Predictions of a model fitted to DFT for real and hypothetical materials (not simulated directly)

amorphous Cu81Ge19 oxide
functional: ML-r2SCAN with HSE06's shift
remark: a learned potential made the glass; this method failed a lab check
estimated Tauc gap: 3.3 eV

glassy W–Ge–Sb–S (25 at.% W, 17 at.% Ge, 29 at.% Sb and 29 at.% S)
functional: ML-r2SCAN with HSE06's shift
remark: a learned potential made the glass; this method failed a lab check
estimated Tauc gap: 1.2 eV

glassy Zr–Si–Sb (58 at.% Zr, 21 at.% Si and 21 at.% Sb)
functional: ML-r2SCAN with HSE06's shift
remark: a learned potential made the glass; this method failed a lab check
estimated Tauc gap: 2.6 eV

glassy Si-Ta-B-O-N (cation ratio Si:Ta:B = 60:28:12, N/(N+O) = 0.42)
functional: ML-r2SCAN with HSE06's shift
remark: a learned potential made the glass; this method failed a lab check
estimated Tauc gap: 3.7 eV

amorphous Bi52As48 oxide
functional: ML-r2SCAN with HSE06's shift
remark: a learned potential made the glass; this method failed a lab check
estimated Tauc gap: 3.9 eV

glassy Si0.4Hf0.32Y0.28Ox
functional: ML-r2SCAN with HSE06's shift
remark: a learned potential made the glass; this method failed a lab check
estimated Tauc gap: 6.0 eV

amorphous La62W38 oxynitride with 50% N
functional: ML-r2SCAN with HSE06's shift
remark: a learned potential made the glass; this method failed a lab check
estimated Tauc gap: 3.2 eV

glassy Si-Zn-O-N (cation ratio Si:Zn = 91:9, N/(N+O) = 0.32)
functional: ML-r2SCAN with HSE06's shift
remark: a learned potential made the glass; this method failed a lab check
estimated Tauc gap: 5.0 eV